Rough figures, taken from calculations and perturbed at random.

The approximate DFT-HSE06 highest transition-state energy among solute hops for S migration by the vacancy mechanism in Si (Fd-3m, diamond-cubic, on Si's site, paired with a vacancy of Si, charge +1, unpaired electrons: 1) (remark: The lowest form's or the saddle's largest moves, in the smaller cell and then in HSE06, add up to over 0.8 Å, so HSE06's value is less sure) is 2.01 eV.
When vacancy-mediated Sn diffusion on the Sc sublattice in bixbyite scandia (charge state -2) is treated with approximate DFT-r2SCAN, the highest transition-state energy among solute hops is 3.03 eV.
The approximate DFT-r2SCAN value of the highest transition-state energy among solute hops for vacancy-mediated Be diffusion on the In sublattice in zinc-blende indium phosphide (charge state -4) (remark: The guest and the vacancy have formal charges of one sign, so they may repel, and be kept together only by the definition) is 1.87 eV.
For vacancy-mediated N diffusion on the O sublattice in polar orthorhombic hafnia (charge state -1) (remark: The program warned of excitonic_instability at the lowest form or on the highest hop, so an electronic state may not be the lowest; At the highest saddle the closed shell isn't the lowest electronic state; If the spin changes on the way, to 2 unpaired electrons, the barrier in HSE06 could be as low as 3.03 eV), the highest transition-state energy among solute hops at the approximate DFT-HSE06 level of theory is about 2.47 eV.
At the approximate DFT-HSE06 level, the highest transition-state energy among solute hops for vacancy-mediated Zr diffusion on the Ga sublattice in wurtzite gallium nitride (charge state -2) is 0.5 eV.
Result for vacancy-mediated Sc diffusion on the Cd sublattice in zinc-blende cadmium telluride (charge state -1), approximate DFT-HSE06 level, highest transition-state energy among solute hops: about 1.05 eV.
Here the highest transition-state energy among solute hops for vacancy-mediated N diffusion on the O sublattice in rhombohedral LAO (charge state +1) is given by approximate DFT-r2SCAN as about 0.67 eV.
Next is vacancy-mediated Sn diffusion on the Al sublattice in wurtzite aluminum nitride (charge state -2), where approximate DFT-r2SCAN puts the highest transition-state energy among solute hops at 1.3 eV.
Result for vacancy-mediated Mn diffusion on the Ta sublattice in rock-salt tantalum carbide (remark: The lowest form has the vacancy as far from the guest as the definition allows, so they may repel, and be kept together only by the definition), approximate DFT-r2SCAN level, highest transition-state energy among solute hops: 1.79 eV.
Density functional theory with approximate DFT-HSE06 puts the highest transition-state energy among solute hops for Al migration by the vacancy mechanism in Sc2O3 (Ia-3, bixbyite, on Sc's site, paired with a vacancy of Sc, charge -3) at about 1.73 eV.
When vacancy-mediated S diffusion on the O sublattice in rock-salt magnesium oxide (charge state 0) is treated with approximate DFT-HSE06, the highest transition-state energy among solute hops is about 4.6 eV.
For vacancy-mediated P diffusion on the As sublattice in zinc-blende aluminum arsenide (charge state +1) (remark: The lowest form's or the saddle's largest moves, in the smaller cell and then in HSE06, add up to over 0.8 Å, so HSE06's value is less sure), we find the approximate DFT-r2SCAN highest transition-state energy among solute hops to be about 2.7 eV.
Here the highest transition-state energy among solute hops for O migration by the vacancy mechanism in ZnS (F-43m, zinc-blende, on S's site, paired with a vacancy of S, charge +2) is given by approximate DFT-HSE06 as 1.93 eV.
In approximate DFT-HSE06, the highest transition-state energy among solute hops associated with vacancy-mediated Cd diffusion on the Zn sublattice in wurtzite zinc oxide (charge state -2) is about 1.07 eV.
This section concerns vacancy-mediated Si diffusion on the Hf sublattice in monoclinic hafnia (charge state -4), whose highest transition-state energy among solute hops in approximate DFT-HSE06 is 3.74 eV.
